# A fitted model's guesses for possibly hypothetical materials (not calculations)

## Ti2Mn (space group I4/mmm, #139), neutral Mn-site vacancy (VMn), at the Mn-rich extreme
ML-r²SCAN results
defect formation energy: 1.86 eV

## I4/mcm AgAuF4(110) on P-6m2 WC(10-10)
ML-r²SCAN+rVV10 results
remark: this method failed a lab check
work of separation (WoS): 1.14 J m-2

## interface of Al0.875Ga0.125Sb with In0.1875Al0.0625Ga0.75Sb grown on In0.75Al0.25As(001)
ML-HSE06 with spin–orbit coupling results
remark: this method failed a lab check
valence-band offset (Al0.875Ga0.125Sb minus In0.1875Al0.0625Ga0.75Sb): -0.43 eV

## Rb2UTe3MoS3 (space group P-1, #2), U-site vacancy (VU)
ML-HSE06 results
remark: further charges may be stable
(-1/0) acceptor level above the valence band: 0.62 eV

## (051) Y3NbO7 surface (space group C222_1, #20), from the bulk band edges
ML-HSE06 results
ionization potential: 7.10 eV

## Sr2CaCu2 (space group P4/mbm, #127), vacancy-mediated Cu self-diffusion, path: the easiest
ML-r²SCAN on a learned potential's paths results
diffusion energy barrier: 0.82 eV

## Fe3O5 (space group P2_1/c, #14)
ML-r²SCAN+U results
bulk modulus K: 179 GPa

## LiUVO6 (space group P2_1/c, #14)
ML-r²SCAN results
bulk modulus K: 45.0 GPa

## MnCO3 (space group R-3c), O on Mn's site
ML-r²SCAN with HSE06 band edges results
remark: further charges may be stable
(0/+1) donor level above the valence band: 0.76 eV

## (301) Yb7Ga7CoNiPt11 surface (space group I4/mmm, #139)
ML-r²SCAN results
E_vac − EF: 3.84 eV

## amorphous Al70Sr21As9 oxide
ML-HSE06 results
remark: a learned potential made the glass
predicted band gap including tail states: 4.96 eV

## Ho3Co9Pb4N4 (space group Pm-3m), neutral N vacancy, N-rich
ML-r²SCAN results
defect formation energy: 1.64 eV

## BaRhAlH6 (space group P312, #149)
ML-r²SCAN results
average electron effective mass: 0.61 m0

## (100) Sb2SiSe5 surface (space group P-1, #2)
ML-r²SCAN+rVV10 results
surface energy per unit area: 0.19 J m-2

## ZrO2-doped La2O3 glass (24.6 mol% ZrO2)
ML-r²SCAN+rVV10 results
remark: a learned potential made the glass
modulus of elasticity: 83 GPa

## pentabismuth heptaoxide nitrate (space group P2_1/c, #14), Ca-for-Bi substitution (CaBi)
ML-HSE06 results
remark: further charges may be stable
(0/+1) donor level above the valence band: 0.64 eV